Properties predicted by machine learning for real and hypothetical materials (not simulated directly)

Formula, Symmetry, Theory, Largest shear thickness coupling k2 [%]
HoHO, "F-43m, No. 216", ML-DFT (r2SCAN), 0.3
Ca₃Sc₃(BO₃)₅, "P6₃mc, No. 186", ML-DFT (r2SCAN), 0.4
Tb₃CuSiS₇, "P6₃, No. 173", ML-DFT (r2SCAN), 13.4
ordered Ga₀.₇₅Al₀.₂₅P, "P-43m, No. 215", ML-DFT (r2SCAN), 0.2
Mg₄Zn₃O₇, "P6₃, No. 173", ML-r2SCAN+rVV10 and r2SCAN, 14.3
CuMg₂GaSe₄, "I-42m, No. 121", ML-DFT (r2SCAN), 1.1
Al₂TeO₆, "P321, No. 150", ML-DFT (r2SCAN), 0.1
ZnGa₂Se₄, "I-42m, No. 121", ML-r2SCAN+rVV10 and r2SCAN, 0.2
SrCdOSe, "Cmc2₁, No. 36", ML-DFT (r2SCAN), 8.9
NaCe5S8, I-4, ML-r2SCAN+rVV10 and r2SCAN, 3.8
Mg₂SiSe₄, "Ama2, No. 40", ML-r2SCAN+rVV10 and r2SCAN, 6.1
Ce2Y3ThTe6As3, P3, ML-r2SCAN+rVV10 and r2SCAN, 0.5
Ca₂TiBeP₂Se₉O, "P3, No. 143", ML-DFT (r2SCAN), 2.2
CuO₂AlTe₄, "I-4, No. 82", ML-DFT (r2SCAN), 5.2
LiZn(CO₃)(OH), "Pmn2₁, No. 31", ML-DFT (r2SCAN), 7.5
CsGdGeS₄, "P2₁, No. 4", ML-r2SCAN+rVV10 and HSE06, 0.4
Ca₄BeCoSi₄O₁₄, "P-4, No. 81", ML-r2SCAN+U and HSE06, 0.7
BaCdSeS, "R3m, No. 160", ML-r2SCAN+rVV10 and r2SCAN, 7.0
K₅La₄Si₄O₁₆F, "I-4, No. 82", ML-DFT (r2SCAN), 0.2
CaLu₃U₂MoO₁₃, "P1, No. 1", ML-r2SCAN+U and PBEsol+U, 1.0
Mg₃Ga₂SbP₃, "Cc, No. 9", ML-DFT (r2SCAN), 0.6
Li₂Ga₂SnS₆, "Cc, No. 9", ML-DFT (r2SCAN), 2.5
Sn₃H₄KP₇O, "P2₁, No. 4", ML-r2SCAN+rVV10 and r2SCAN, 1.9